Estimates, from a fitted model

# ML-estimated elastic constant C13 [GPa]; ML-estimated total thermal conductivity [W/(cm K)]; ML-estimated Debye temperature [K]; ML-estimated volume per atom [Å³/atom]; ML-estimated shear modulus [GPa]
InZn2: 48.2 0.9 220 18.39 19.6
tetragonal B2CCo2Y (I4/mmm): 129 0.26 530 10.88 81
P63mc YN0.98O0.02: 84 0.13 560 14.60 110
ScAl2.99Ga0.01: 44.7 1.1 610 17.18 69
rhombohedral Sb2Te2Se0.5O0.5 (R-3m): 24.7 0.0068 180 28.3 19.6
rhombohedral O2RbY (R-3m): 34.6 0.041 400 16.94 53
Co3Ge: 106 0.25 390 11.36 67
hexagonal Si0.23Sn0.77 (P63/mmc): 36.5 0.19 230 29.4 26.0
Ho2Zn4Si3O13: 91 0.034 450 12.14 52
LiNb0.26Sb0.74O3: 69 0.033 530 10.70 70
La0.3Ce0.7: 11.6 0.073 130 35.0 12.5
Sb6MoPd16: 124 0.08 230 16.35 38.3
P7Sr5: 26.5 0.018 310 25.8 29.7
Mo5SiSn2: 125 0.12 400 16.20 95
Cu2Re: 141 0.41 360 12.82 88
FeN0.99O0.01: 138 0.34 500 9.81 66
Cl10MgTi2: 7.0 0.011 200 25.7 8.1
Nb5P2Si: 137 0.14 440 15.69 114
Zr0.25Nb0.75B1.97: 166 0.8 860 9.24 224
Bi2FeO6Sn: 77 0.019 330 13.43 50